tetragonal Hf4MnRu5 (P4/mmm) by ML-DFT-r2SCAN -> plasma frequency 3.96 eV
ScAgP2Se6 (2L) by ML-r²SCAN+rVV10 (remark: this method failed a lab check) -> work of separation 0.253 J/m²
monoclinic Sr2Ca3Al3SbO12 (P21), at a temperature of 300 K by ML-DFT-r2SCAN -> isotopically pure lattice thermal conductivity 1.83 W/(m K)
monoclinic Ga2Al3O8 (C2/m) by ML-DFT-PBEsol -> shear modulus 78 GPa